Task: estimate the ML-r2SCAN result for Mg₂Nd₂Ba₄O₉ [P-4n2, #118] (remark: 4f levels left out).
Answer: pressure coefficient of the band gap dE_g/dP 3 meV/GPa

Q: What does ML-r2SCAN give for Sn₆TbLi [R-3m, #166]?
A: The width of the widest forbidden frequency range between phonon bands is 31 cm^-1.

Q: What does ML-r2SCAN give for Sc₆Sb₂SBr₆ [P-31m, #162]?
A: The E-modulus is 30.2 GPa.

Task: estimate the ML-HSE06 result for PdZn₂Rb₂Cl₈ [C2/m, #12].
Answer: electronic polarizability volume 32.2 Å³ per formula unit

Q: What does ML-r2SCAN+rVV10 give for P4/nmm ZrS(001) on Fm-3m Au(100)?
A: The shortest nearest-neighbour distance across the interface is 2.73 Å.

Q: What does ML-r2SCAN give for Ga₂Zn₃Si₃O₁₂ [P-1, #2]?
A: The stiffness coefficient c12 is 112 GPa.

Q: What does ML-r2SCAN give for Sr₄GaAs₂Pt₁₂Rh [C2/m, #12]?
A: The ε″ (interband, 5 eV) is 5.30.

Q: What does ML-r2SCAN give for a neutral Sn vacancy defect in SnSrF₆ [R-3, #148] (Sn-rich regime)?
A: The total moment difference (final − initial) is 0.20 Bohr magnetons.

Q: What does ML-r2SCAN give for TlLuSc [P6₃/mmc, #194]?
A: The volume per atom is 24.4 Å3/atom.

Q: What does ML-r2SCAN+rVV10 give for HfGeSe3O [P21/c] (at 300 K)?
A: The median mean free path of heat-carrying phonons is 32.0 nm.

Task: estimate the ML-r2SCAN result for TiLa₂SrO₆ [R3, #146].
Answer: mass per unit volume 5.61 g/cm^3

Q: What does ML-r2SCAN give for GaMg₂Ca [Cmcm, #63]?
A: The stiffness coefficient c13 is 28 GPa.

Q: What does ML-r2SCAN with spin–orbit coupling give for Ga₁₅InCdHg₇O₃₂ [R3m, #160]?
A: The energy separation of the spin-split valence bands is 0.64 meV.

Q: What does ML-r2SCAN+U shifted to the HSE06 gap give for V₃WO₉ [P-3, #147]?
A: The constringence is 8.7.

Q: What does ML-r2SCAN give for PtMn₂Sb₆ [P-31m, #162]?
A: The daylight transmittance of a 10 nm film is 14.3 %.

Task: estimate the ML-r2SCAN result for AgGa₂Y₂Ba [Amm2, #38].
Answer: phonon free energy Fph(600 K) -222 meV atom⁻¹